# Estimates from a network trained on simulations (not simulated directly)

With ML-HSE06+SOC, we obtain for the GaAs₁₋ₓPₓ (x = 0.0625)–Ge heterointerface (substrate: GaAs₀.₆₂₅Sb₀.₃₇₅(110)) an estimated band gap of Ge of 0.30 eV.
Calculations on MgS0.25Te0.75/Hg0.4375Zn0.0625Mg0.5Se0.3125Te0.6875 on MgSe0.1875Te0.8125(110) with ML-HSE06+SOC yield an estimated band gap of Hg₀.₄₃₇₅Zn₀.₀₆₂₅Mg₀.₅Se₀.₃₁₂₅Te₀.₆₈₇₅ of 1.2 eV.
Calculations on the Al₀.₂₅Ga₀.₇₅As₀.₀₆₂₅P₀.₉₃₇₅–InAs₁₋ₓSbₓ (x = 0.1875) heterointerface (substrate: In₀.₇₅Al₀.₂₅As(001)) with ML-HSE06+SOC yield an estimated band gap of InAs₀.₈₁₂₅Sb₀.₁₈₇₅ of 0.13 eV.
Calculations on In0.25Ga0.75As0.75Sb0.25/Zn0.75Mg0.25S0.4375Te0.5625 on ZnSe0.8125Te0.1875(001) with ML-HSE06+SOC yield an estimated band gap of Zn₀.₇₅Mg₀.₂₅S₀.₄₃₇₅Te₀.₅₆₂₅ of 2.1 eV.